MoTiZnO6 [P-421m]; ML-r2SCAN and HSE06; static dielectric constant κ: 108
Au (100) [Fm-3m] contact on GaP (110) [F-43m]; ML-r2SCAN+rVV10 with HSE06 band edges (remark: this method failed a lab check); n-SBH: 1.36 eV
Ta2Ba5O10 [Cmc21], (111) facet, from the bulk band edges; ML-hybrid DFT (HSE06); ionization potential (IP): 4.22 eV
TaNb3Mn8 [P1]; ML-DFT (r2SCAN); B0: 109 GPa
In4S4Se [I4/m]; ML-DFT (r2SCAN); heat of formation: -0.65 eV atom⁻¹
melt-quenched amorphous strontium magnesium oxide (Sr0.91Mg0.09O); ML-r2SCAN+rVV10 (remark: a learned potential made the glass); E: 53 GPa
amorphous Co44B33Ba16Si7 oxide; ML-r2SCAN+rVV10 (remark: a learned potential made the glass); formation energy E_f: -2.39 eV atom⁻¹
melt-quenched amorphous Ge–As–Se–O (14 at.% Ge, 5 at.% As, 18 at.% Se and 63 at.% O); ML-hybrid DFT (HSE06) (remark: a learned potential made the glass); estimated Eg (without band tails): 4.01 eV
amorphous Hf94Mo6 at 2.432 g/cm³; ML-r2SCAN+rVV10 (remark: a learned potential made the glass); E: 92 GPa
RbHTe [Pbca]; ML-HSE06+D3; estimated band gap Eg: 3.13 eV
ZnIn4PdRu2 [I41/a], (001) surface; an ML model of the study of adsorption in HSE06 (starting from r2SCAN+rVV10's structures); energy of sulfur adsorption with the Heyd–Scuseria–Ernzerhof (HSE06) functional: -0.98 eV
TiMn2F8 [C2/m]; ML-r2SCAN+U and HSE06; high-frequency relative permittivity: 2.48
PbTiO3/LaScO3 heterostructure grown on Y0.5Bi0.5ScO3(001); an ML model of a dielectric-dependent hybrid + SOC (remark: this method failed a lab check); conduction band discontinuity ΔEc (positive if higher in LaScO3): 2.79 eV
TaN (11-20) [P-6m2] contact on AgAuF4 (101) [I4/mcm]; ML-r2SCAN+rVV10 with HSE06 band edges (remark: this method failed a lab check); n-SBH: 0.88 eV
InGaAs (6.25% In)/AlPSb (31.25% Sb) heterostructure grown on GaAs(001); ML-HSE06 + SOC (remark: this method failed a lab check); conduction band discontinuity ΔEc (positive if higher in AlP0.6875Sb0.3125): 0.01 eV
Y2ZrPt3Al3 [Amm2], (010) surface; ML-r2SCAN+rVV10; specific surface energy: 1.87 J/m2